A fitted model's guesses (not first-principles results):

compound & symmetry & case & theory & remark & result \\
\hline
RuP$_{2}$(010) grown on Si(100), coincidence cell 4 & - & - & ML-r²SCAN+rVV10 with HSE06 band edges & - & valence band offset of the film with respect to the substrate -0.78 eV \\
Sr2MgMoO6 & I4/m & interstitial H, in the growth that favours it most & ML-r²SCAN with HSE06 band edges & further charges may be stable & midgap formation energy 0.01 eV \\
Mg10Zn11Cu5Pd3 & C2/m & Cu and Pd on each other's sites, charge: 0 & ML-DFT (r2SCAN) & - & defect formation energy E$_{form}$ of a closely spaced antisite pair -0.07 eV \\
Ca2Mn2PF8 & Pnma & - & ML-r²SCAN+U+rVV10 & - & electron band mass 3.4 mₑ \\
Ti$_{2}$Cu$_{3}$/InGaAs$_{2}$(001) metal-semiconductor junction & - & - & ML-r²SCAN with HSE06 band edges & this method failed a lab check & Schottky barrier to the conduction band -0.16 eV \\
amorphous In57Sn25Zn18 oxide & - & - & ML-r²SCAN+rVV10 & a learned potential made the glass & mass density 6.65 g cm⁻³ \\
non-crystalline As$_{57}$Se$_{18}$Te$_{25}$ & - & - & ML-r²SCAN+D3 & a learned potential made the glass & predicted band gap excluding tail states 1.23 eV \\
Cs$_{2}$Cd$_{6}$Se$_{7}$ & P4$_{2}$nm & - & ML-r²SCAN+rVV10 & - & predicted band gap 1.43 eV \\
Fe5AlSi2 & P4/mmm & - & ML-DFT (r2SCAN) & - & predicted band gap 0.00 eV \\
Ca$_{2}$PtCu & P2$_{1}$/m & - & ML-DFT (r2SCAN) & - & enthalpy of formation -0.62 eV atom⁻¹ \\
non-crystalline La$_{0.77}$W$_{0.23}$O$_{x}$N$_{y}$ (N/(N+O) = 0.07) & - & - & ML-DFT (r2SCAN) & a learned potential made the glass & static dielectric constant 22.6 \\
Zr$_{5}$Pb$_{3}$/GaN(000$\bar{1}$) metal-semiconductor junction & - & - & ML-r²SCAN with HSE06 band edges & this method failed a lab check & Schottky barrier to the conduction band 0.60 eV \\
RbYS2 & R-3m & F on S's site, in the growth that favours it most & ML-r²SCAN+rVV10 with HSE06 band edges & further charges may be stable & midgap formation energy -0.26 eV \\
amorphous Sn79Ga12In9 oxide & - & - & ML-DFT (r2SCAN) & a learned potential made the glass & static dielectric constant 14.5 \\
CaPdY & Pnma & - & ML-DFT (r2SCAN) & - & Drude plasma energy ħΩ_p 2.58 eV \\
Ni$_{2}$Pd$_{2}$Zr(103) surface & I4/mmm & - & ML-DFT (r2SCAN) & - & work function Φ 4.27 eV \\
single-layer ZrS$_{3}$ supported on NiSi$_{2}$(111) & - & - & ML-r²SCAN+rVV10 & - & energy per unit area to separate the interface into unrelaxed slabs 0.37 J m⁻² \\
ScCl$_{3}$(01$\bar{1}$2) surface & R$\bar{3}$ & - & ML-r²SCAN+rVV10 & - & γ$_{surf}$ 0.21 J m⁻² \\
Ru & P6$_{3}$/mmc & dilute As impurity & ML-DFT (r2SCAN) & - & solution energy relative to the elemental solute 0.75 eV \\
Fe3Al2Si & P63/mmc & (10-11) surface & ML-DFT (r2SCAN) & - & work function Φ 4.22 eV \\
Y$_{5}$Ge$_{3}$/ZnSe(001) metal-semiconductor junction & - & - & ML-DFT (r2SCAN) & - & specific interfacial energy -1.34 J m⁻² \\
Ga$_{3}$InF$_{8}$ & P1 & - & ML-DFT (r2SCAN) & - & predicted band gap 3.41 eV \\
non-crystalline B$_{7}$Se$_{93}$ & - & - & ML-r²SCAN with HSE06's shift & a learned potential made the glass; this method failed a lab check & predicted Tauc gap 1.51 eV \\
a-Ge$_{0.8}$Ti$_{0.2}$O$_{1.22}$N$_{0.52}$/single-layer MoS$_{2}$ & - & - & ML-r²SCAN with hybrid band edges & a learned potential made the glass; this method failed a lab check & electron tunneling barrier 0.85 eV \\
Sr$_{2}$Pt$_{3}$O$_{8}$ & C2/m & - & ML-DFT (r2SCAN) & without LO-TO splitting & highest optical phonon frequency at Γ 632 cm-1 \\
Cd$_{2}$AuGaTe$_{4}$ & I$\bar{4}$2m & - & ML-hybrid DFT (HSE06) & - & predicted band gap 0.87 eV \\
CdSe/InAsP (P content 75%) interface, pseudomorphic on GaSb(001) & - & - & ML-HSE06 with spin–orbit coupling & this method failed a lab check & conduction band offset of the second layer with respect to the first layer 0.04 eV \\
Li$_{24}$CuNb$_{7}$O$_{28}$ & P1 & neutral O vacancy, in the oxygen-rich limit & ML-hybrid DFT (HSE06) & - & formation energy 5.41 eV \\
Zr2Si on ZnTe(001) & - & - & ML-DFT (r2SCAN) & - & specific interfacial energy 0.45 J m⁻² \\
Al8SbAs7 & P-42m & - & ML-hybrid DFT (HSE06) & - & predicted band gap 1.57 eV \\
ZnSc$_{2}$O$_{4}$ spinel & - & Co-on-Zn substitution & ML-r²SCAN with HSE06 band edges & further charges may be stable & acceptor level (0/-1) above E$_{v}$ 4.53 eV \\
CaCd$_{2}$Sb$_{2}$(10$\bar{1}$1) on a TaN(10$\bar{1}$0) [P$\bar{6}$m2] substrate & - & - & ML-r²SCAN+rVV10 & this method failed a lab check & interface separation energy 0.81 J m⁻² \\